Neural-network predictions for real and hypothetical materials (not first-principles results).

Ga₅Cr₃Mg₁₀Hf₂C₂₀ in P1, triclinic by ML-r2SCAN meta-GGA → formation energy -0.04 eV/atom
Pd₃RhGa₆ in C2/m, monoclinic by ML-r2SCAN meta-GGA → formation energy -0.50 eV/atom
MnGa2SnP4 in I-42m by ML-r2SCAN meta-GGA (remark: without LO-TO splitting) → highest zone-center phonon frequency 367 cm-1
Rh₆Cu₇Fe₅Mg₃(100) slab in F222, orthorhombic by ML-r2SCAN meta-GGA → work function 4.37 eV